Read every value below as a machine-learned estimate of what the stated method would give, not as a calculation or measurement. Some random noise has been added.

Within the surrogate HSE06 approximation, the binding energy (drop in energy from two distant neutral defects to one neutral pair) for the nearest-neighbour pair of a vacant Se site and the Bi_W substitutional defect in bulk 2H-WSe2 takes the value 1.8 eV.
For the pair dissociation energy (energy needed to split the neutral pair into isolated neutral defects) for the first-neighbour pair formed by an interstitial Cr atom and Nb at an interstitial site in SiC (F-43m), the surrogate HSE06 value is 2.8 eV.
For a complex of one P atom in place of a host O atom and Ru substituting for Ti at nearest-neighbour separation in anatase TiO2, we find the surrogate HSE06 binding energy (energy released when two neutral defects form a neutral pair) to be 2.02 eV.
For the binding energy (cost of moving the two defects far apart, all species neutral) for Ga on the Zn sublattice immediately neighbouring the Pt_Zn substitutional defect in wurtzite ZnO, the surrogate HSE06 value is 1.1 eV.
With surrogate HSE06, the pairing energy (isolated neutral defects minus neutral pair, positive if bound) for zinc-blende AlAs with the Br-on-As substitution sitting right next to the Sb-on-As substitution is 0.5 eV.
Applied to Ba occupying one Ca site and the V_F defect on neighbouring sites in CaF2 (remark: all defects neutral), surrogate HSE06 gives the binding energy as 0.3 eV.
Evaluating the binding energy (drop in energy from two distant neutral defects to one neutral pair) for the Cl interstitial and Br at a site normally held by O side by side in hafnon, HfSiO4 with surrogate HSE06 gives about 4.5 eV.
For an added Zr atom on top of the layer adjacent to substitutional Si on the Se site in monolayer WSe2, we find the surrogate HSE06 pairing energy (isolated neutral defects minus neutral pair, positive if bound) to be 1.5 eV.
